These calculated values have been blurred a little, so none is exact.

The approximate DFT-r2SCAN data give the (+/0) thermodynamic transition level above the valence band edge for a magnesium-for-titanium substitution in anatase O<sub>2</sub>Ti (remark: the host may rearrange around Mg_Ti(+1)) as 0.6 eV.
Using approximate r²SCAN (Ansatz, unrelaxed), we find that the segregation energy relative to the bulk for As substituting for Si in plane 4 (site 4, 4 Si neighbors) at the a-Ti<sub>0.50</sub>Si<sub>0.50</sub>/Si interface, sample 14 is about -0.52 eV.
For the metastable (3-/4-) thermodynamic transition level below the conduction band edge for C on Al's site next to a vacancy of O in alpha-Al2O3 (R-3c) (remark: C_Al–v_O(-4) can rearrange into a lower defect; C_Al–v_O(-4) may not be converged; C_Al–v_O can rearrange into a lower defect; the host may rearrange around C_Al–v_O(-4)), the approximate DFT-HSE06 value is 1.1 eV.
For PtAl(100) on tetragonal HfO<sub>2</sub>(001) (remark: this method failed a lab check: a barrier's change between two metals on one substrate), approximate r²SCAN+rVV10 with HSE06 band edges gives the p-type Schottky barrier as about 5.0 eV.
[approximate DFT-r2SCAN] The E<sub>seg</sub> (from bulk Si) for the Ge/Si(110) heterostructure with an interfacial Ge or Si atom replaced by C (1.59×10¹⁴ per cm²) is -0.1 eV.
What does approximate r²SCAN+rVV10 with HSE06 band edges give for the conduction band offset ΔE<sub>c</sub> (positive if lower in the substrate) of tetragonal ZrO<sub>2</sub>(001)/triclinic HfZrO<sub>4</sub>(001) [baddeleyite (001)]? about 0.09 eV.
The (+/-) thermodynamic transition level below the conduction band edge for Ge on Al's site next to Y on Al's site in wurtzite AlN (P63mc) (remark: the host may rearrange around Ge_Al–Y_Al(-1)), according to approximate DFT-HSE06, is about 0.64 eV.
The short answer is that the approximate r²SCAN+rVV10 with HSE06 band edges conduction band offset ΔE<sub>c</sub> (positive if lower in the substrate) for CuPN<sub>2</sub>(101)/ZnSe<sub>2</sub>(100) is 0.27 eV.
The approximate DFT-r2SCAN energy of segregation to the interface from within In<sub>0.5</sub>Ga<sub>0.5</sub>As for Mg in place of Al, Ga or In at the interface of In0.5Al0.5As on In0.5Ga0.5As(001) (0.72×10¹⁴ per cm²) is 0.04 eV.
For the total energy with the impurity replacing Si in the interior of Si minus that with it at the main interface site of Bi in place of Ge or Si at the interface of Si0.5Ge0.5 on Si(111) (1.95×10¹⁴ per cm²) (remark: the alloy is an ordered stand-in), approximate DFT-HSE06 yields 0.1 eV.
Next is a defect pair of a strontium-for-zirconium substitution and a calcium-for-zirconium substitution in monoclinic O<sub>2</sub>Zr (remark: the host may rearrange around Ca_Zr–Sr_Zr(-2)), where approximate DFT-HSE06 puts the metastable (2-/3-) thermodynamic transition level below the conduction band edge at 2.74 eV.
The binding energy E<sub>b</sub> for N<sub>O</sub>′ + V<sub>Ga</sub>′′′ → (N<sub>O</sub>-V<sub>Ga</sub>)′′′′ (energy released on pairing) for a defect pair of a gallium vacancy and a nitrogen-for-oxygen substitution in monoclinic Ga<sub>2</sub>O<sub>3</sub> (remark: N_O–v_Ga(-4) may not be converged; N_O–v_Ga can rearrange into a lower defect; v_Ga can rearrange into a lower defect), according to approximate DFT-r2SCAN, is about -1.03 eV.
Question: For SnTe(100)/YOF(0001), what is the valence band offset ΔE<sub>v</sub> (positive if lower in the substrate) in approximate r²SCAN+rVV10 with HSE06 band edges? Answer: 3.25 eV.
